Machine-learning estimates, not calculations

InGaZnO4 in P2/m, monoclinic, Mn_Zn–P_Zn pair, alloy with ordered site occupancy; estimated HSE06; binding energy of the complex (energy released on pairing) for (Mn_Zn–P_Zn)^+1 formed from Mn_Zn^0 + P_Zn^+1: 0.19 eV
AlN, C_Al–Zn_Al pair; surrogate HSE06; binding energy of the complex (energy released on pairing) for (C_Al–Zn_Al)^-3 formed from C_Al^-2 + Zn_Al^-1: -0.36 eV
MgO, Hf_Mg–Co_i pair; ML-predicted HSE06; binding energy of the complex (energy released on pairing) for n-type limit, E_F = E_c: 0.95 eV
sinoite (Si2N2O), Al_Si–As_O pair; ML-estimated HSE06; binding energy of the complex (energy released on pairing) for (Al_Si–As_O)^-1 formed from Al_Si^-1 + As_O^0: -0.06 eV
β-Si3N4, Sn_Si–Sr_Si pair; ML-estimated HSE06; binding energy of the complex (energy released on pairing) for (Sn_Si–Sr_Si)^-1 formed from Sn_Si^0 + Sr_Si^-1: 0.18 eV
c-In2O3, As_In–C_In pair; surrogate HSE06; binding energy of the complex (energy released on pairing) for neutral pair from neutral constituents: 1.32 eV
rutile GeO2 in P42/mnm, K on Ge's site next to interstitial Li; ML-estimated HSE06; binding energy of the complex (energy released on pairing) for neutral pair from neutral constituents: 3.84 eV
GaAs, B_Ga–K_i pair; ML-predicted HSE06; binding energy of the complex (energy released on pairing) for E_F = E_v + E_g/2: -0.06 eV
monoclinic ZrO2 in P2_1/c, monoclinic, Sr_Zr–Zr_O pair; ML-HSE06; binding energy of the complex (energy released on pairing) for (Sr_Zr–Zr_O)^-3 formed from Sr_Zr^-2 + Zr_O^-1: 0.28 eV
4H-SiC in P63mc, Sb on Si's site next to interstitial Li; surrogate HSE06; binding energy of the complex (energy released on pairing) for (Sb_Si–Li_i)^+2 formed from Sb_Si^+1 + Li_i^+1: -0.34 eV
ZnSe, N_Se–Si_Zn pair; ML-estimated HSE06; binding energy of the complex (energy released on pairing) for (N_Se–Si_Zn)^-1 formed from N_Se^-1 + Si_Zn^0: 0.68 eV
ZnTe, Be_Zn–F_Te pair; ML-HSE06; binding energy of the complex (energy released on pairing) for (Be_Zn–F_Te)^-1 formed from Be_Zn^0 + F_Te^-1: 0.21 eV
α-quartz SiO2 in P3_221, trigonal, Hf_Si–Na_Si pair; ML-estimated HSE06; binding energy of the complex (energy released on pairing) for (Hf_Si–Na_Si)^0 formed from Hf_Si^0 + Na_Si^0: 1.21 eV
monoclinic Ga2O3, S_O–Ta_Ga pair; estimated HSE06; binding energy of the complex (energy released on pairing) for (S_O–Ta_Ga)^+4 formed from S_O^+2 + Ta_Ga^+2: -1.27 eV
C in Fd-3m, Ga on C's site next to S on C's site; ML-HSE06; binding energy of the complex (energy released on pairing) for E_F = E_v + E_g/2: 2.52 eV
CuAu-I ordered In0.5Ga0.5As, Si_Ga–Cr_i pair, alloy with ordered site occupancy; surrogate HSE06; binding energy of the complex (energy released on pairing) for (Si_Ga–Cr_i)^+1 formed from Si_Ga^+1 + Cr_i^+1 + e⁻: -0.16 eV
tetragonal rutile SnO2, Na_Sn–Sc_Sn pair; surrogate HSE06; binding energy of the complex (energy released on pairing) for neutral pair from neutral constituents: 1.53 eV
rhombohedral LaAlO3 in R-3c, rhombohedral, Re_La–Y_Al pair; ML-HSE06; binding energy of the complex (energy released on pairing) for p-type limit, E_F = E_v: 0.03 eV
theta-Al2O3, v_Al–Na_i pair; ML-HSE06; binding energy of the complex (energy released on pairing) for neutral pair from neutral constituents: 7.23 eV
GaN, Ta_Ga–H_i pair; ML-predicted HSE06; binding energy of the complex (energy released on pairing) for (Ta_Ga–H_i)^0 formed from Ta_Ga^+1 + H_i^-1: 1.42 eV
ZnO, Mo_Zn–Ta_Zn pair; ML-HSE06; binding energy of the complex (energy released on pairing) for (Mo_Zn–Ta_Zn)^+2 formed from Mo_Zn^+1 + Ta_Zn^+1: -0.17 eV
monoclinic HfO2, Li_Hf–Li_Hf pair; ML-HSE06; binding energy of the complex (energy released on pairing) for (Li_Hf–Li_Hf)^-6 formed from Li_Hf^-3 + Li_Hf^-3: -1.58 eV
HfZrO4 in Pc, P on Hf's site next to Si on Hf's site, an ordered alloy; ML-estimated HSE06; binding energy of the complex (energy released on pairing) for (P_Hf–Si_Hf)^-1 formed from P_Hf^-1 + Si_Hf^0: 0.83 eV
anatase TiO2 in I41/amd, In on Ti's site next to N on O's site; ML-estimated HSE06; binding energy of the complex (energy released on pairing) for n-type limit, E_F = E_c: -0.11 eV